Crystal; Method; Remark; EWF [eV]
amorphous Al₂O₃–largely disordered MgRu interface; ML-r2SCAN meta-GGA; "a learned potential made the glass; this method failed a lab check"; 3.65
amorphous Al₂O₃–Mo₃Si interface; ML-r2SCAN meta-GGA; "a learned potential made the glass; this method failed a lab check"; 4.03
amorphous HfO₂–Ti₃Al interface, with 7 O/nm² at the interface; ML-r2SCAN meta-GGA; "a learned potential made the glass; this method failed a lab check"; 3.66
amorphous HfSiO₄–Pt₃Ca interface; ML-r2SCAN meta-GGA; "a learned potential made the glass; this method failed a lab check"; 4.08